Approximate values: calculated results with some random noise added.

Note that the approximate HSE06 + spin-orbit coupling segregation energy from the bulk for Sb for Si in plane 1 (site 5, with 1 Ti and 4 Si as neighbours) at a contact of amorphous Ti0.50Si0.50 on Si, wide sample 6 is about -0.50 eV.
Result for As for Si in plane 1 (site 1, with 1 Mo and 4 Si as neighbours) at a contact of amorphous Mo0.33Si0.67 on Si, sample 1, approximate HSE06 + spin-orbit coupling level, segregation energy from the bulk: -0.49 eV.
In the approximate HSE06 hybrid DFT description of Te in place of Ge or Si at the interface of Si on Si0.75Ge0.25(001) (1.66×10¹⁴ per cm²) (remark: the alloy is an ordered stand-in), the segregation energy (from the interior of Si0.75Ge0.25) is -0.03 eV.
Turning to a bilayer with W$_{0.75}$Mo$_{0.25}$Se$_{2}$ on top of MoSeTe (remark: this method failed a lab check: barrier for holes), the approximate r²SCAN+rVV10 with HSE06 band edges hole barrier from the lower sheet into the upper amounts to about 0.27 eV.
